1. TmIn3(100)/Fe3Al(100): ML-r²SCAN+rVV10 (remark: this method failed a lab check) work of separation 2.83 J m⁻²
2. BaTe(100)/AlP(110): ML-r²SCAN+rVV10 (remark: this method failed a lab check) work of separation 0.40 J m⁻²
3. As2Te3(100)/Cu(111), lattice match 2: ML-r²SCAN+rVV10 (remark: this method failed a lab check) work of separation 1.20 J m⁻²
4. Nb(111)/hexagonal MoS2(0001): ML-r²SCAN+rVV10 (remark: this method failed a lab check) work of separation 1.72 J m⁻²
5. LaYO3(100)/cubic ZnS(111)B, lattice match 4: ML-r²SCAN+rVV10 (remark: this method failed a lab check) work of separation 1.13 J m⁻²
6. MgPd(100)/NiSi(111): ML-r²SCAN+rVV10 (remark: this method failed a lab check) work of separation 3.57 J m⁻²
7. B(01-12)/CrCl3(0001): ML-r²SCAN+rVV10 (remark: this method failed a lab check) work of separation 0.55 J m⁻²
8. Cs2Se3(010)/SnO2(100): ML-r²SCAN+rVV10 (remark: this method failed a lab check) work of separation 0.51 J m⁻²
9. BaS(100)/ZrSi(010), lattice match 3: ML-r²SCAN+rVV10 (remark: this method failed a lab check) work of separation 0.75 J m⁻²
10. Zr5Al3C(0001)/Ni2In3(10-10): ML-r²SCAN+rVV10 (remark: this method failed a lab check) work of separation 3.23 J m⁻²
11. NbPd3(001)/ZnO(11-20): ML-r²SCAN+rVV10 (remark: this method failed a lab check) work of separation 2.90 J m⁻²
12. PrH2(111)/TiSi2(001) [Cmcm]: ML-r²SCAN+rVV10 (remark: this method failed a lab check) work of separation 1.84 J m⁻²
13. F-43m CdS(110) on Pnma PdGe(011): ML-r²SCAN+rVV10 (remark: this method failed a lab check) work of separation 0.94 J m⁻²
14. SrHg(110)/BeS(110): ML-r²SCAN+rVV10 (remark: this method failed a lab check) work of separation 0.78 J m⁻²
15. PdSi(011)/cubic TaN(100), lattice match 2: ML-r²SCAN+rVV10 (remark: this method failed a lab check) work of separation 1.97 J m⁻²
16. Cu(100)/Ba2ZnBi2(010): ML-r²SCAN+rVV10 (remark: this method failed a lab check) work of separation 1.25 J m⁻²
17. Sb2Te(0001)/CdZnTe2(100) [zincblende (110)]: ML-r²SCAN+rVV10 (remark: this method failed a lab check) work of separation 0.25 J m⁻²
18. LaGa2(10-11)/cubic CdSe(111)A, lattice match 2: ML-r²SCAN+rVV10 (remark: this method failed a lab check) work of separation 1.33 J m⁻²
19. Fm-3m PbF2(111) on R-3m LaCuO2(01-12): ML-r²SCAN+rVV10 (remark: this method failed a lab check) work of separation 0.87 J m⁻²
20. YGa2(11-20)/SiS2(010): ML-r²SCAN+rVV10 (remark: this method failed a lab check) work of separation 0.38 J m⁻²
21. P6/mmm ThNi2(10-11) on I4/mmm Rb2HgO2(110): ML-r²SCAN+rVV10 (remark: this method failed a lab check) work of separation 2.18 J m⁻²
22. rhombohedral Al2O3(01-12)/BeO(11-20): ML-r²SCAN+rVV10 (remark: this method failed a lab check) work of separation 1.98 J m⁻²
23. TiAl3(112)/TbAs(100): ML-r²SCAN+rVV10 (remark: this method failed a lab check) work of separation 1.57 J m⁻²
24. I41/amd CaCrO4(100) on P63/mcm Zr5Al3C(10-10): ML-r²SCAN+rVV10 (remark: this method failed a lab check) work of separation 2.41 J m⁻²